Estimates, from a fitted model

For each compound: ML-estimated Debye temperature θ_D [K]; ML-estimated formation energy [eV/at.]; ML-estimated thermal conductivity [W/(m K)]; ML-estimated volume per atom [Å³]; ML-estimated bulk modulus [GPa]
Ca2TiAlSi3Pt2: 342, -0.9, 9.2, 18.09, 110
CeFe11Zr intermetallic: 367, -0.09, 11.3, 13.86, 126
lutetium cobalt gold carbide LuCoAu0.15C1.85: 431, -0.39, 13.0, 11.89, 177
N0.75Re0.25: 383, 0.24, 30.2, 11.47, 112
potassium copper ruthenium oxide KCu3Ru4O12: 510, -1.1, 6.4, 10.47, 218
CaCu2As1.47P0.53: 277, -0.61, 13.8, 17.12, 77
RbPr3S3F4: 301, -3.3, 1.54, 20.1, 66
gallium molybdenum carbide Ga2Mo3C: 348, -0.15, 10.9, 13.71, 203
N4H7: 342, -0.07, 3.57, 7.90, 11.4
Na2Co3Se4: 198, -0.63, 1.92, 20.2, 33.0
rhodium antimonide Rh3Sb14: 235, -0.23, 3.78, 25.2, 80
chromium cobalt fluoride Cr0.1Co0.9F2: 424, -2.4, 3.82, 11.69, 101
K9BiP4O16 (P21212): 308, -2.4, 1.04, 16.69, 34.5
scandium silver selenide ScAgSe2: 216, -1.2, 1.08, 22.1, 61
NdGeIr: 252, -0.9, 5.1, 20.1, 130
terbium cobalt chloride TbCo4Cl8: 201, -1.3, 1.03, 22.1, 25.7
titanium niobium vanadium phosphide TiNbVP: 499, -0.8, 21.8, 14.73, 179
CoPd2 intermetallic: 333, -0.04, 83, 13.71, 182
manganese vanadium germanide Mn2.64V0.36Ge: 405, -0.22, 6.1, 13.19, 110
magnesium manganese carbide MgMnC2: 674, -0.05, 16.5, 9.95, 149
Zr4P2O: 377, -1.8, 7.2, 16.39, 165
LaIrAl intermetallic: 224, -0.8, 9.6, 20.9, 103
BaSnCu2Se2O2: 241, -1.3, 1.14, 19.94, 57
DyNi2Ge2: 323, -0.69, 21.4, 15.95, 122
TaOsRhPt intermetallic: 385, -0.53, 45.2, 14.72, 313
Mn2.66Rh2.5Fe2.5B2: 406, -0.29, 7.5, 11.33, 193
Al3Ni4 intermetallic: 476, -0.56, 36.1, 12.18, 155
GeAs2Rh5: 296, -0.51, 8.2, 14.38, 194
Y2IrSi2: 365, -1.0, 6.5, 19.43, 118
Ti3Al0.26Ga0.74 intermetallic: 441, -0.31, 6.5, 16.62, 112
NdSi2Ir: 312, -1.0, 20.0, 18.26, 143
DyGaIn intermetallic: 252, -0.62, 16.3, 23.0, 69